Approximate values: calculated results with some random noise added.

We consider the interface of In0.5Ga0.5As grown on (001) InP, for which the approximate HSE06 valence band lineup (In0.5Ga0.5As measured from InP) is 0.4 eV.
Evaluating the ε(1−/0) − Ev for a pair made of a magnesium-for-copper substitution and a zinc-for-copper substitution in cuprite Cu2O (remark: the host may rearrange around Mg_Cu–Zn_Cu(0); the host may rearrange around Mg_Cu–Zn_Cu(-1); at or just beyond a band edge in HSE06) with approximate HSE06 gives about 1.8 eV.
For the energy of the highest saddle point for an impurity jump for V_Ti-mediated Sc_Ti diffusion in TiO2 (P42/mnm, #136, rutile, charge state -5) (remark: The guest and the vacancy have formal charges of one sign, so they may repel, and be kept together only by the definition), the approximate r²SCAN value is 1.35 eV.
Our approximate r²SCAN estimate of the work of separation with slabs frozen at the interface geometry for crystalline Ti3Pt on an amorphous Al2O3 substrate, with 2 O/nm² at the interface (remark: a learned potential made the glass) is about 4.1 J/m².
If you need the energy of segregation from the bulk for phosphorus replacing silicon at site 1 (surrounded by 3 Ge and 1 Si) in atomic layer 2 of sample 4 of an amorphous Ti0.50(Si,Ge)0.50 contact on Si0.5Ge0.5, approximate r2SCAN (VASP, relaxed, force limit: 0.01) gives -0.4 eV.
Using approximate HSE06, we find that the E_bind (energy released on pairing) for neutral defects for a pair made of a nitrogen-for-oxygen substitution and a silicon-for-germanium substitution in alpha-quartz GeO2 is -0.27 eV.
For a system consisting of MnRe on an amorphous ZrO2 substrate (remark: a learned potential made the glass), the approximate r²SCAN work of separation with slabs frozen at the interface geometry is about 2.7 J/m².
We report the approximate r2SCAN+rVV10 unrelaxed interfacial cleavage energy for monolayer ZrSe3 on Mg(0001) (remark: the sheet didn't stay whole) as about 1.29 J/m².
At the approximate r2SCAN (VASP, unrelaxed, k points: 2, spin orbit: False) level, the electron barrier height shift for substitutional P on Si site 1 of plane 5, with 4 Si nearest neighbors, in sample 2 of an amorphous Hf0.50Si0.50 contact to Si is -0.66 eV.
At the approximate r2SCAN+rVV10 with HSE06 band edges level, the Ec − EF at the interface for cubic Ni3Si(110) on orthorhombic Al2TiO5(010) (remark: this method failed a lab check: a barrier's change between two metals on one substrate) is 0.25 eV.
Going by approximate r2SCAN+rVV10 with HSE06 band edges, the valence band lineup (PtTeS measured from PtSSe) for a vertical PtSSe/PtTeS heterostructure of monolayers (remark: this method failed a lab check: barrier for holes) should be -0.2 eV.
The approximate r2SCAN+rVV10 prediction for the work of separation of monoclinic La2Si2O7(011) deposited on cubic LaAlO3(110) is 1.5 J/m².
